# Learned estimates of DFT results (not simulated directly)

Formula; Symmetry; System; Functional; Remark; Result
4H-SiC with an a-Nb₀.₈N₀.₂O₂.₅ overlayer; -; -; ML-r2SCAN with hybrid band edges; "a learned potential made the glass; this method failed a lab check"; CBO (Nb₀.₈N₀.₂O₂.₅ relative to 4H-SiC) -0.1 eV
WN₂(1 1 0) surface; Fd3̄m; -; ML-r2SCAN+rVV10; -; surface formation energy 1.4 J/m²
Zr2InC; P63/mmc; neutral Zr vacancy, Zr-rich; ML-r2SCAN; -; formation energy E_f 5.3 eV
InC; F4̄3m; -; ML-r2SCAN+rVV10; -; bulk modulus B0 107 GPa
Tl2HfS3; P21/m; Tl on S's site; ML-DD-RSH-CAM; further charges may be stable; ε(+/0) − Ev 1.2 eV
Mo₂Cu₃O₁₀(0 1 0) surface; P2₁/c; -; ML-r2SCAN+U; -; VBM depth below vacuum 7.6 eV
Sr4Y2ScCo5O17; Cmmm; -; ML-r2SCAN+U; -; G 96 GPa
Cd in Ni at 500 K; -; -; ML-r2SCAN; -; ΔG_seg (bulk → GB) -0.7 eV
GaLu₃S₆(0 0 1) surface; Pbca; from the bulk band edges; ML-HSE06; -; VBM depth below vacuum 6.9 eV
a-Y-Nb-Al-La-O (cation ratio Y:Nb:Al:La = 47:25:23:5); -; -; ML-r2SCAN+rVV10; a learned potential made the glass; tensile modulus 111 GPa
fcc Cu; -; single yttrium impurity atom; ML-r2SCAN; -; solution energy referenced to the solute's elemental chemical potential 1.1 eV
a-Si₂₂.₃Al₁₆.₈O₄₃.₃N₁₇.₇; -; -; ML-r2SCAN with HSE06's shift; "a learned potential made the glass; this method failed a lab check"; estimated E_Tauc 5.5 eV
a-Ga-Sn-O (cation ratio Ga:Sn = 64:36); -; -; ML-r2SCAN+rVV10; a learned potential made the glass; mass density ρm 5.9 g/cc
Ta₅C₃(1 1 1) surface; P2/m; -; ML-RPBE; -; S adsorption energy (RPBE) -3.2 eV
WSe₂ monolayer with an a-La₀.₆Hf₀.₄O₁.₀₉N₀.₂₇ overlayer; -; -; ML-r2SCAN with hybrid band edges; "a learned potential made the glass; this method failed a lab check"; CBO (La₀.₆Hf₀.₄O₁.₀₉N₀.₂₇ relative to WSe₂) 2.5 eV
TiSi₃₁(2 1 1) surface; I4̄3m; -; ML-r2SCAN; -; F adsorption energy (r2SCAN) -2.0 eV